Cu3Au(111) on top of aluminium diboride-type MgB2(10−11) by ML-r²SCAN+rVV10 (remark: this method failed a lab check) -> work of separation (WoS) 2.67 J m⁻²
V(110) on top of B-terminated aluminium diboride-type HfB2(0001) by ML-r²SCAN+rVV10 (remark: this method failed a lab check) -> work of separation (WoS) 6.59 J m⁻²
Al(111) on top of TiSi2(001) (C49 type) by ML-r²SCAN+rVV10 (remark: this method failed a lab check) -> work of separation (WoS) 2.29 J m⁻²
Cu(001) on top of fluorite-type CaF2(111) by ML-r²SCAN+rVV10 (remark: this method failed a lab check) -> work of separation (WoS) 0.45 J m⁻²
Pd(111) on top of paratellurite-type TeO2(101) by ML-r²SCAN+rVV10 (remark: this method failed a lab check) -> work of separation (WoS) 0.98 J m⁻²
K(110) on top of CrB-type YSi(111) by ML-r²SCAN+rVV10 (remark: this method failed a lab check) -> work of separation (WoS) 0.67 J m⁻²
Cu3Au(111) on top of delafossite-type CuAlO2(01−12) by ML-r²SCAN+rVV10 (remark: this method failed a lab check) -> work of separation (WoS) 1.08 J m⁻²
Sb(0001) on RuO2(110) (rutile structure) by ML-r²SCAN+rVV10 (remark: this method failed a lab check) -> work of separation (WoS) 1.21 J m⁻²
Al3Sc(111) on W-ended W2B(001) (CuAl2 structure) by ML-r²SCAN+rVV10 (remark: this method failed a lab check) -> work of separation (WoS) 4.15 J m⁻²
Ni(111) on top of Mo-terminated A15-type Mo3Si(001) by ML-r²SCAN+rVV10 (remark: this method failed a lab check) -> work of separation (WoS) 4.19 J m⁻²
Pd(001) on MoO3(100) (molybdite structure) by ML-r²SCAN+rVV10 (remark: this method failed a lab check) -> work of separation (WoS) 0.84 J m⁻²
Os(0001) on top of paratellurite-type TeO2(100) by ML-r²SCAN+rVV10 (remark: this method failed a lab check) -> work of separation (WoS) 1.31 J m⁻²
Pb(001) on top of SiO2(001) (α-cristobalite type) by ML-r²SCAN+rVV10 (remark: this method failed a lab check) -> work of separation (WoS) 0.98 J m⁻²
Ga(010) on top of bismite-type Bi2O3(−101) by ML-r²SCAN+rVV10 (remark: this method failed a lab check) -> work of separation (WoS) 0.75 J m⁻²
Au(001) on top of V-terminated cubic perovskite-type SrVO3(001) by ML-r²SCAN+rVV10 (remark: this method failed a lab check) -> work of separation (WoS) 1.01 J m⁻²
AgMg(110) on top of FeB-type TiB(101) by ML-r²SCAN+rVV10 (remark: this method failed a lab check) -> work of separation (WoS) 2.43 J m⁻²
Cu3Au(111) on top of In2O3(110) (bixbyite type) by ML-r²SCAN+rVV10 (remark: this method failed a lab check) -> work of separation (WoS) 1.48 J m⁻²
Ir(001) on top of anti-CdI2-type Ta2C(01−12) by ML-r²SCAN+rVV10 (remark: this method failed a lab check) -> work of separation (WoS) 5.28 J m⁻²
In(101) on top of orthorhombic perovskite-type NaTaO3(010) by ML-r²SCAN+rVV10 (remark: this method failed a lab check) -> work of separation (WoS) 0.46 J m⁻²
Pb(111) on top of rock salt-type NaCl(001) by ML-r²SCAN+rVV10 (remark: this method failed a lab check) -> work of separation (WoS) 0.24 J m⁻²
K(110) on top of sinoite-type Si2N2O(010) by ML-r²SCAN+rVV10 (remark: this method failed a lab check) -> work of separation (WoS) 1.19 J m⁻²
Y(0001) on top of rock salt-type HfC(110) by ML-r²SCAN+rVV10 (remark: this method failed a lab check) -> work of separation (WoS) 4.27 J m⁻²
In(101) on top of matlockite-type LaOBr(001) by ML-r²SCAN+rVV10 (remark: this method failed a lab check) -> work of separation (WoS) 0.26 J m⁻²
Sr(111) on top of Fe2P-type Pd2Si(10−11) by ML-r²SCAN+rVV10 (remark: this method failed a lab check) -> work of separation (WoS) 2.15 J m⁻²
Ru(0001) on top of pseudobrookite-type Ta3N5(110) by ML-r²SCAN+rVV10 (remark: this method failed a lab check) -> work of separation (WoS) 2.34 J m⁻²
Al3Sc(111) on Sr-ended SrZrO3(101) (orthorhombic perovskite structure) by ML-r²SCAN+rVV10 (remark: this method failed a lab check) -> work of separation (WoS) 1.12 J m⁻²
Be(0001) on Ta-ended TaN(10−11) (tungsten carbide structure) by ML-r²SCAN+rVV10 (remark: this method failed a lab check) -> work of separation (WoS) 3.71 J m⁻²
Fe(110) on top of rock salt-type NaF(110) by ML-r²SCAN+rVV10 (remark: this method failed a lab check) -> work of separation (WoS) 0.76 J m⁻²
Ni(111) on BaSO4(100) (baryte structure) by ML-r²SCAN+rVV10 (remark: this method failed a lab check) -> work of separation (WoS) 0.59 J m⁻²
V(110) on top of andalusite-type Al2SiO5(001) by ML-r²SCAN+rVV10 (remark: this method failed a lab check) -> work of separation (WoS) 1.82 J m⁻²
K(110) on top of rutile-type MgF2(101) by ML-r²SCAN+rVV10 (remark: this method failed a lab check) -> work of separation (WoS) 0.32 J m⁻²
CuAu(101) on top of CrB-type VB(101) by ML-r²SCAN+rVV10 (remark: this method failed a lab check) -> work of separation (WoS) 3.10 J m⁻²